1. cubic ScPt(110) on top of orthorhombic Zn2SnO4(101) [spinel (111)]: ML-r2SCAN+rVV10 (remark: this method failed a lab check) work of separation per unit area 2.61 J m⁻²
2. cubic CdSe(110) on top of trigonal CaMg2Bi2(0001): ML-r2SCAN+rVV10 (remark: this method failed a lab check) work of separation per unit area 0.72 J m⁻²